# Properties predicted by machine learning for possibly hypothetical materials (not first-principles results)

When Rh3 Sc2 V3 Y4 in P4/mmm, no. 123 is calculated with ML-r2SCAN, the plasma energy ħω_p is 2.04 eV.
When Al10 Fe3 in P-62m, no. 189 is calculated with ML-r2SCAN, the plasma energy ħω_p is 1.80 eV.
We ran ML-r2SCAN on LaScSnGa in F-43m and found that its plasma energy ħω_p is 4.22 eV.
When Li1 Ni15 V4 in P4/mmm, no. 123 is calculated with ML-r2SCAN, the plasma energy ħω_p is 2.14 eV.